Machine-learning estimates, not calculations

According to estimated r²SCAN+rVV10, Fm-3m Al(100) on P4₂/mnm IrO₂(110) has a work of interfacial separation of 4 J m-2.

At the estimated r²SCAN+rVV10 level, Pm-3m RuAl(110) on Pm-3m TmMg(100) shows a work of interfacial separation of 3.4 J m-2.

According to estimated r²SCAN+rVV10, R-3m LiCoO₂(10-14) on I4/mcm KN₃(112) has a work of interfacial separation of 0.8 J m-2.

According to estimated r²SCAN+rVV10, P4/mmm CoPt(100) on P63/mmc K3As(10-10) (remark: this method failed a lab check: work of separation) has a work of interfacial separation of 1.5 J m-2.

According to estimated r²SCAN+rVV10, Fm-3m NdS(100) on Pnma Cr₃C₂(100) has a work of interfacial separation of 2.3 J m-2.

According to estimated r²SCAN+rVV10, P-3m1 Ni₂In₃(10-10) on Pm-3m Cu₃Au(111) has a work of interfacial separation of 2.6 J m-2.

According to estimated r²SCAN+rVV10, Fm-3m ScSb(100) on Pnma CsPbBr3(010) (remark: this method failed a lab check: work of separation) has a work of interfacial separation of 0.7 J m-2.

At the estimated r²SCAN+rVV10 level, P6/mmm LaGa₂(10-12) on P-4m2 InGaSb₂(001) [zincblende (100)] (remark: this method failed a lab check: work of separation) shows a work of interfacial separation of 2 J m-2.

At the estimated r²SCAN+rVV10 level, P6₃mc CdSe(10-10) on Fm-3m RbI(100) shows a work of interfacial separation of 0.3 J m-2.

At the estimated r²SCAN+rVV10 level, Ama2 Sr₂GeSe₄(100) on P2₁/c As₂Se₃(010) shows a work of interfacial separation of 0.4 J m-2.

At the estimated r²SCAN+rVV10 level, I4/m Ti₅Se₄(110) on P6₃/mmc C(0001) shows a work of interfacial separation of 0.3 J m-2.

At the estimated r²SCAN+rVV10 level, Fm-3m TaN(100) on Pm-3m MgAg(100) shows a work of interfacial separation of 1.4 J m-2.

According to estimated r²SCAN+rVV10, R-3m B13C2(0001) on P63/mmc Hf3Al3C5(0001) has a work of interfacial separation of 3.2 J m-2.

At the estimated r²SCAN+rVV10 level, Pd(001) on a β-NaFeO2-structured LiGaO₂(010) substrate (remark: this method failed a lab check: a work of adhesion's change between two substrates) shows a work of separation (WoS) of 1.5 J m-2.

At the estimated r²SCAN+rVV10 level, Pnma Ni₂Si(001) on Cmcm HfGe₂(001) shows a work of interfacial separation of 3.3 J m-2.

At the estimated r²SCAN+rVV10 level, Pnma Ir₂Si(001) on P6₃/m Si₃N₄(10-10) (remark: this method failed a lab check: work of separation) shows a work of interfacial separation of 2.6 J m-2.

At the estimated r²SCAN+rVV10 level, Fm-3m Rh(111) on I4/mmm HfH₂(112) shows a work of interfacial separation of 3.8 J m-2.

According to estimated r²SCAN+rVV10, Pnnm Pd₂B(010) on Im-3m Ta(110) has a work of interfacial separation of 4.3 J m-2.

At the estimated r²SCAN+rVV10 level, Cmcm Pd₃S(111) on Fm-3m CaSe(100) (remark: this method failed a lab check: work of separation) shows a work of interfacial separation of 1.3 J m-2.

According to estimated r²SCAN+rVV10, P42/mnm MgF2(110) on Fd-3m ZnGa2O4(111) has a work of interfacial separation of 1.2 J m-2.

According to estimated r²SCAN+rVV10, P6₃/mmc Ta₂AlC(0001) on Fm-3m LaS(100) has a work of interfacial separation of 2.2 J m-2.

At the estimated r²SCAN+rVV10 level, Fd-3m NdMg₂(110) on Fm-3m Co₂MnSn(100) shows a work of interfacial separation of 3.1 J m-2.

At the estimated r²SCAN+rVV10 level, Fm-3m PrH₂(111) on Fm-3m ZrN(100) shows a work of interfacial separation of 1.5 J m-2.

At the estimated r²SCAN+rVV10 level, I4/m Hf₅Te₄(100) on F-43m BN(100) (remark: this method failed a lab check: work of separation) shows a work of interfacial separation of 1.7 J m-2.

According to estimated r²SCAN+rVV10, P2₁/c MoO₂(10-1) on Pm-3m ThRh₃(111) has a work of interfacial separation of 2.6 J m-2.

At the estimated r²SCAN+rVV10 level, I4/mmm TaNi₂(110) on Fm-3m HfB₁₂(111) shows a work of interfacial separation of 5.6 J m-2.

According to estimated r²SCAN+rVV10, P4/mcc NbTe₄(111) on R-3 Y₆WO₁₂(11-20) (remark: this method failed a lab check: work of separation) has a work of interfacial separation of 0.8 J m-2.

According to estimated r²SCAN+rVV10, P-3m1 SrMg2As2(0001) on F-43m CuI(111)B has a work of interfacial separation of 0.8 J m-2.

According to estimated r²SCAN+rVV10, Pm-3m SmRh(110) on P6422 TaSi2(0001) has a work of interfacial separation of 3.3 J m-2.

At the estimated r²SCAN+rVV10 level, Pm-3m YAg(111) on P-3m1 NiTe₂(0001) shows a work of interfacial separation of 2.4 J m-2.

At the estimated r²SCAN+rVV10 level, F-43m LuNiSb(110) on Pnma GdScO₃(100) shows a work of interfacial separation of 1.4 J m-2.

According to estimated r²SCAN+rVV10, Fm-3m Co(100) on P2₁/m HfS₃(001) (remark: this method failed a lab check: work of separation) has a work of interfacial separation of 2.3 J m-2.